Surrogate-model predictions

We ran estimated r2SCAN on substitutional H on the Al sublattice diffusing with a Al vacancy in Al [Fm-3m] (fcc) and found that its migration barrier is 0.75 eV.

When the Ca_Hf-Cr_i complex in monoclinic HfO2 [P21/c] is calculated with ML-estimated HSE06, the charge-conserving binding energy for Ca_Hf(-2) + Cr_i(-1) → Ca_Hf–Cr_i(-3) is -0.11 eV.

When the interstitial Hf atom [+2] in YOF (rhombohedral) is calculated with surrogate HSE06, the migration barrier is 1.83 eV.

When a vacancy of As next to interstitial Li in zinc-blende GaAs is calculated with ML-estimated HSE06 (remark: shallow levels aren't counted), the ε(0/-2) referenced to the valence band edge is 1.24 eV.

When an As atom occupying an O site paired with Sb on the Zr site in monoclinic ZrO2 is calculated with ML-estimated HSE06, the energy released by the reaction As_O(+2) + Sb_Zr(+1) → As_O–Sb_Zr(+3) is 0.19 eV.

When Mg in place of one Si atom paired with P on the O site in low quartz (SiO2) is calculated with ML-estimated HSE06, the binding energy in the neutral charge state is 5.3 eV.

We ran ML-predicted HSE06 on a nearest-neighbor pair of a Li interstitial and an extra, interstitial Li atom in β-Ga2O3 [C2/m] and found that its E_B (neutral) is -0.19 eV.

When interstitial vanadium diffusion in β-Si3N4 (neutral charge state) is calculated with surrogate DFT (r2SCAN), the migration barrier is 0.77 eV.